To the reader: each result here is what a machine-learned model estimates the named functional would give, not a calculation or measurement. Some random noise has been added.

Question: For Ti at an interstitial site adjacent to Au at an interstitial site (Ti_i–Au_i) in rutile germanium dioxide, what is the binding energy (positive if they attract) (between neutral defects) in estimated DFT-HSE06? Answer: about 1.8 eV.
Note that the estimated DFT-HSE06 binding energy (positive if they attract) (between neutral defects) for the Ru–Pt complex (Ru(i)–Pt(i)) in wurtzite zinc oxide is about 1.71 eV.
As for O_Si-Cu_i in diamond cubic Si, the binding energy (positive if they attract) (between neutral defects) with estimated DFT-HSE06 comes out at 1.5 eV.
For reference, the estimated DFT-r2SCAN bulk-to-interface transfer energy (dopant energy at the best interface site minus that in the semiconductor) for one indium atom in place of a host Si atom sitting between the C₄₉-TiSi₂ film and the SiGe (100) surface (remark: an idealized interface) is about -1.0 eV.
Based on estimated DFT-r2SCAN, the work of separation (relaxed, with the impurity staying on whichever surface gives the lower energy) for lead (001) on tungsten disilicide (110) with 13.4 atoms/nm² of phosphorus trapped beneath the film (remark: not checked against measurements) is estimated at about 0.36 J/m².
The estimated DFT-HSE06 complex binding energy (energy released on pairing) for neutral pair from neutral constituents for a phosphorus-for-arsenic substitution next to interstitial sulfur in zinc-blende BAs is 1.3 eV.
Estimated relaxed interfacial work of separation for a layer of ruthenium (0001) on a substrate of B-ended hafnium diboride (0001) with 5.0e14 atoms/cm² of oxygen sandwiched between them (remark: this method has passed no lab check, and failed one on pairs that react) (estimated r2SCAN+rVV10): 2.7 J/m².
